ML estimates for real and hypothetical materials (not calculations).

## amorphous silicon calcium oxynitride (Ca/(Si+Ca) = 0.46, N/(N+O) = 0.47)
ML-r2SCAN with HSE06's shift results
remark: a learned potential made the glass; this method failed a lab check
estimated E_g (Tauc): 4.72 eV

## amorphous aluminum zirconium oxynitride (Zr/(Al+Zr) = 0.16, N/(N+O) = 0.4)
ML-r2SCAN with HSE06's shift results
remark: a learned potential made the glass; this method failed a lab check
estimated E_g (Tauc): 4.00 eV

## amorphous Ti73Al27 oxide
ML-r2SCAN with HSE06's shift results
remark: a learned potential made the glass; this method failed a lab check
estimated E_g (Tauc): 4.08 eV

## amorphous Zn52Te44Ti4 oxide
ML-r2SCAN with HSE06's shift results
remark: a learned potential made the glass; this method failed a lab check
estimated E_g (Tauc): 3.72 eV

## amorphous Al36B28Ta24Zr12 oxide
ML-r2SCAN with HSE06's shift results
remark: a learned potential made the glass; this method failed a lab check
estimated E_g (Tauc): 5.07 eV

## a-Zr0.44Bi0.37Al0.19O1.72
ML-r2SCAN with HSE06's shift results
remark: a learned potential made the glass; this method failed a lab check
estimated E_g (Tauc): 3.79 eV

## amorphous hafnium scandium zirconium strontium oxynitride (Sc/(Hf+Sc+Zr+Sr) = 0.19, Zr/(Hf+Sc+Zr+Sr) = 0.14, Sr/(Hf+Sc+Zr+Sr) = 0.11, N/(N+O) = 0.13)
ML-r2SCAN with HSE06's shift results
remark: a learned potential made the glass; this method failed a lab check
estimated E_g (Tauc): 4.10 eV

## a-Zr0.68Bi0.28Ti0.04O1.86
ML-r2SCAN with HSE06's shift results
remark: a learned potential made the glass; this method failed a lab check
estimated E_g (Tauc): 3.94 eV

## a-Te0.7Se0.23W0.07
ML-r2SCAN with HSE06's shift results
remark: a learned potential made the glass; this method failed a lab check
estimated E_g (Tauc): 0.64 eV

## amorphous Si56Ni32Al12 oxide
ML-r2SCAN with HSE06's shift results
remark: a learned potential made the glass; this method failed a lab check
estimated E_g (Tauc): 5.10 eV

## (SiO₂)₀.₇₀₄(B₂O₃)₀.₁₆(La₂O₃)₀.₀₇₄(ZnO)₀.₀₆₂ glass
ML-r2SCAN with HSE06's shift results
remark: a learned potential made the glass; this method failed a lab check
estimated E_g (Tauc): 6.62 eV

## a-Si0.83Y0.1Nb0.07O1.98
ML-r2SCAN with HSE06's shift results
remark: a learned potential made the glass; this method failed a lab check
estimated E_g (Tauc): 5.09 eV

## amorphous hafnium zirconium oxynitride (Zr/(Hf+Zr) = 0.45, N/(N+O) = 0.13)
ML-r2SCAN with HSE06's shift results
remark: a learned potential made the glass; this method failed a lab check
estimated E_g (Tauc): 3.98 eV

## a-Se0.47Te0.28Ge0.25
ML-r2SCAN with HSE06's shift results
remark: a learned potential made the glass; this method failed a lab check
estimated E_g (Tauc): 1.10 eV

## amorphous silicon yttrium oxynitride (Y/(Si+Y) = 0.05, N/(N+O) = 0.68)
ML-r2SCAN with HSE06's shift results
remark: a learned potential made the glass; this method failed a lab check
estimated E_g (Tauc): 4.69 eV

## a-Te0.7Ge0.15S0.15
ML-r2SCAN with HSE06's shift results
remark: a learned potential made the glass; this method failed a lab check
estimated E_g (Tauc): 0.67 eV